# Properties predicted by machine learning for possibly hypothetical materials

[an ML model of the study of a defect (r2SCAN, against HSE06's band edges)] ordered In0.25Al0.75P (P-43m), substitutional sulfur on the phosphorus site (remark: further charges may be stable): defect's formation energy in mid-gap, under the growth that favours it = 0.24 eV
[an ML model of the study of a defect (r2SCAN, against HSE06's band edges)] SnS (tin monosulfide) (I4/mmm), interstitial hydrogen (remark: further charges may be stable): defect's formation energy in mid-gap, under the growth that favours it = 1.52 eV
[ML-r2SCAN with HSE06 band edges] Cu2O4W (P-1), substitutional chlorine on the oxygen site, growth conditions giving the lowest defect formation energy (remark: further charges may be stable): formation energy with Fermi level in mid gap = 1.96 eV
[an ML model of the study of a defect (r2SCAN, against HSE06's band edges)] La3O6Y (R-3), interstitial nickel (remark: further charges may be stable): defect's formation energy in mid-gap, under the growth that favours it = 1.99 eV
[an ML model of the study of a defect (r2SCAN, against HSE06's band edges, with one trapped carrier's self-interaction removed)] ordered EuGa0.5Al0.5O3 (R-3), substitutional calcium on the europium site (remark: further charges may be stable): defect's formation energy in mid-gap, under the growth that favours it = 0.99 eV
[ML-r2SCAN with HSE06 band edges] Na3O3Sb (I-43m), substitutional praseodymium on the sodium site, growth conditions giving the lowest defect formation energy (remark: further charges may be stable): formation energy with Fermi level in mid gap = 2.46 eV
[ML-r2SCAN with HSE06 band edges] Be3CdSe4 (I-42m), antisite selenium on the beryllium sublattice, growth conditions giving the lowest defect formation energy (remark: further charges may be stable): formation energy with Fermi level in mid gap = 1.88 eV
[an ML model of the study of a defect (r2SCAN+rVV10, against HSE06's band edges)] C14H14S2 (P21/c), interstitial sodium (remark: further charges may be stable): defect's formation energy in mid-gap, under the growth that favours it = 1.31 eV
[ML-r2SCAN with HSE06 band edges] Al2Ca4O11Si2 (C2), substitutional thulium on the aluminum site, growth conditions giving the lowest defect formation energy (remark: further charges may be stable): formation energy with Fermi level in mid gap = 1.34 eV
[ML-r2SCAN+rVV10 with HSE06 band edges] AsInSeZn (R3m), substitutional aluminum on the zinc site, growth conditions giving the lowest defect formation energy (remark: further charges may be stable): formation energy with Fermi level in mid gap = -0.05 eV
[ML-r2SCAN with HSE06 band edges] Cu2ZnGeS4 (copper zinc germanium sulfide) (I-42m), substitutional scandium on the copper site, growth conditions giving the lowest defect formation energy (remark: further charges may be stable): formation energy with Fermi level in mid gap = 2.68 eV
[ML-r2SCAN+rVV10 with HSE06 band edges] InSbSe (Pm), F on Se's site, in the growth that favours it most (remark: further charges may be stable): formation energy with Fermi level in mid gap = 1.33 eV
[ML-r2SCAN+rVV10 with HSE06 band edges] BaGa2Se4 (Fddd), substitutional platinum on the gallium site, growth conditions giving the lowest defect formation energy (remark: further charges may be stable): formation energy with Fermi level in mid gap = 1.71 eV
[ML-r2SCAN with HSE06 band edges] ordered Na1.5Li1.5AsS4 (Cm), substitutional fluorine on the sulfur site, growth conditions giving the lowest defect formation energy (remark: further charges may be stable): formation energy with Fermi level in mid gap = 1.40 eV
[ML-r2SCAN with HSE06 band edges] BaLi2Te2 (Pnma), substitutional nitrogen on the tellurium site, growth conditions giving the lowest defect formation energy (remark: further charges may be stable): formation energy with Fermi level in mid gap = 2.46 eV
[ML-r2SCAN+rVV10 with HSE06 band edges] ordered PtSe0.25S0.75 (P2/c), antisite sulfur on the selenium sublattice, growth conditions giving the lowest defect formation energy (remark: further charges may be stable): formation energy with Fermi level in mid gap = -0.06 eV
[ML-r2SCAN+rVV10 with HSE06 band edges] ordered CdSe0.5S0.5 (P3m1), substitutional fluorine on the selenium site, growth conditions giving the lowest defect formation energy (remark: further charges may be stable): formation energy with Fermi level in mid gap = 0.57 eV
[an ML model of the study of a defect (r2SCAN+rVV10, against HSE06's band edges)] Br6PbPt (C2/c), substitutional manganese on the platinum site (remark: further charges may be stable): defect's formation energy in mid-gap, under the growth that favours it = 0.33 eV
[ML-r2SCAN with HSE06 band edges] In2O2Te (Pbcm), tellurium-site vacancy, growth conditions giving the lowest defect formation energy (remark: further charges may be stable): formation energy with Fermi level in mid gap = 0.18 eV
[ML-r2SCAN with HSE06 band edges] N3Sr2V (C2/c), substitutional silicon on the vanadium site, growth conditions giving the lowest defect formation energy (remark: further charges may be stable): formation energy with Fermi level in mid gap = 0.28 eV
[an ML model of the study of a defect (r2SCAN, against HSE06's band edges, with one trapped carrier's self-interaction removed)] Si3N4 (silicon nitride) (P31c), substitutional phosphorus on the silicon site (remark: further charges may be stable): defect's formation energy in mid-gap, under the growth that favours it = 1.37 eV
[an ML model of the study of a defect (r2SCAN, against HSE06's band edges, with one trapped carrier's self-interaction removed)] Be3S2Se (Cmc21), substitutional phosphorus on the sulfur site (remark: further charges may be stable): defect's formation energy in mid-gap, under the growth that favours it = 0.31 eV
[ML-r2SCAN with HSE06 band edges] Al2O5Sr2 (Ima2), oxygen-site vacancy, growth conditions giving the lowest defect formation energy (remark: further charges may be stable): formation energy with Fermi level in mid gap = -0.52 eV
[an ML model of the study of a defect (r2SCAN, against HSE06's band edges)] Al2BaLa2O9Ti (P3c1), interstitial magnesium (remark: further charges may be stable): defect's formation energy in mid-gap, under the growth that favours it = 2.26 eV
[ML-r2SCAN with HSE06 band edges] TeO2 (tellurium dioxide) (P41212), substitutional nitrogen on the oxygen site, growth conditions giving the lowest defect formation energy (remark: further charges may be stable): formation energy with Fermi level in mid gap = 2.81 eV
[ML-r2SCAN with HSE06 band edges] Cu2CdGeSe4 (copper cadmium germanium selenide) (I-42m), substitutional cobalt on the germanium site, growth conditions giving the lowest defect formation energy (remark: further charges may be stable): formation energy with Fermi level in mid gap = 1.09 eV
[ML-r2SCAN+rVV10 with HSE06 band edges] Zn7CdHgSeS8 (C2/m), Zn vacancy, in the growth that favours it most (remark: further charges may be stable): formation energy with Fermi level in mid gap = 1.25 eV
[an ML model of the study of a defect (r2SCAN, against HSE06's band edges)] wurtz-stannite Ag2CdS4Si, substitutional platinum on the silver site (remark: further charges may be stable): defect's formation energy in mid-gap, under the growth that favours it = 1.84 eV
[an ML model of the study of a defect (r2SCAN, against HSE06's band edges)] ordered ZnSe0.875S0.125 (F-43m), substitutional indium on the zinc site (remark: further charges may be stable): defect's formation energy in mid-gap, under the growth that favours it = -0.01 eV
[ML-r2SCAN with HSE06 band edges] MgGa2SiN4 (I-42m), V on Mg's site, in the growth that favours it most (remark: further charges may be stable): formation energy with Fermi level in mid gap = 0.82 eV
[ML-r2SCAN with HSE06 band edges] K9NO25P7Tb3 (P-1), interstitial phosphorus, growth conditions giving the lowest defect formation energy (remark: further charges may be stable): formation energy with Fermi level in mid gap = 5.56 eV
[an ML model of the study of a defect (r2SCAN, against HSE06's band edges, with one trapped carrier's self-interaction removed)] Sb2S6O21 (P-1), interstitial H (remark: further charges may be stable): defect's formation energy in mid-gap, under the growth that favours it = 0.93 eV